Formula, Space group, Method, Imaginary dielectric function ε2 (interband only) at 0.5 eV
Sn3RhLaCa, #69, ML-r²SCAN, 41
Fe4La, #11, ML-r²SCAN, 73
Pt4TaSc2Si3, #115, ML-r²SCAN, 36
Y2AgZn3Ga4, P-4m2, ML-r²SCAN, 48
Au2W2Fe4Al5, #123, ML-r²SCAN, 67
MnGa5SbPd6Au2, #65, ML-r²SCAN, 86
GaPd2SrGe, #129, ML-r²SCAN, 83
Sn2Mn4Sc6La2P7, #129, ML-r²SCAN, 33